crystal & functional & remark & result \\
\hline
GaP0.625As0.375/GaAs, coherently strained to (001)-oriented GaSb & ML-HSE06 + SOC & this method failed a lab check & conduction band offset (GaAs relative to GaAs0.375P0.625) -0.15 eV \\
In0.3125Ga0.6875As0.25P0.75/Hg0.25Zn0.4375Cd0.3125S, coherently strained to (001)-oriented InP & ML-HSE06 + SOC & this method failed a lab check & conduction band offset (Hg0.25Zn0.4375Cd0.3125S relative to In0.3125Ga0.6875As0.25P0.75) -0.35 eV \\
GaAs0.875Sb0.125/Al0.0625Ga0.9375As0.75Sb0.25 on Ge(110) & ML-HSE06 + SOC & this method failed a lab check & conduction band offset (Al0.0625Ga0.9375As0.75Sb0.25 relative to GaAs0.875Sb0.125) 0.10 eV \\
In0.4375Ga0.5625As0.25P0.75/GaSb0.4375As0.5625, coherently strained to (001)-oriented InP & ML-HSE06 + SOC & this method failed a lab check & conduction band offset (GaAs0.5625Sb0.4375 relative to In0.4375Ga0.5625As0.25P0.75) 0.03 eV \\
In0.5Ga0.5As0.5P0.5/Ga0.0625Al0.9375As, coherently strained to (001)-oriented In0.125Ga0.875P & ML-HSE06 + SOC & this method failed a lab check & conduction band offset (Al0.9375Ga0.0625As relative to In0.5Ga0.5As0.5P0.5) -0.08 eV \\
In0.6875Al0.3125As0.6875P0.3125/InP, coherently strained to (001)-oriented In0.875Ga0.125P & ML-HSE06 + SOC & this method failed a lab check & conduction band offset (InP relative to In0.6875Al0.3125As0.6875P0.3125) -0.11 eV \\
Cd0.5625Zn0.4375Se/Zn0.4375Cd0.1875Mg0.375Se, coherently strained to (001)-oriented CdSe & ML-HSE06 + SOC & this method failed a lab check & conduction band offset (Zn0.4375Cd0.1875Mg0.375Se relative to Zn0.4375Cd0.5625Se) 0.46 eV \\
In0.8125Ga0.1875As0.5P0.5/In0.6875Al0.3125P on In0.875Ga0.125P(001) & ML-HSE06 + SOC & this method failed a lab check & conduction band offset (In0.6875Al0.3125P relative to In0.8125Ga0.1875As0.5P0.5) 0.63 eV \\
Ge0.9375Si0.0625/In0.3125Al0.6875As0.375P0.625, coherently strained to (001)-oriented Si0.3125Ge0.6875 & ML-HSE06 + SOC & this method failed a lab check & conduction band offset (In0.3125Al0.6875As0.375P0.625 relative to Si0.0625Ge0.9375) -0.06 eV \\
AlSb/In0.125Al0.875As0.5Sb0.5, coherently strained to (001)-oriented GaSb & ML-HSE06 + SOC & this method failed a lab check & conduction band offset (In0.125Al0.875As0.5Sb0.5 relative to AlSb) -0.26 eV \\
Ga0.375In0.625As/In0.5Al0.5As0.5Sb0.5, coherently strained to (001)-oriented InP & ML-HSE06 + SOC & this method failed a lab check & conduction band offset (In0.5Al0.5As0.5Sb0.5 relative to In0.625Ga0.375As) 0.87 eV \\
GaP0.25As0.75/AlP, coherently strained to (001)-oriented GaAs & ML-HSE06 + SOC & this method failed a lab check & conduction band offset (AlP relative to GaAs0.75P0.25) -0.47 eV \\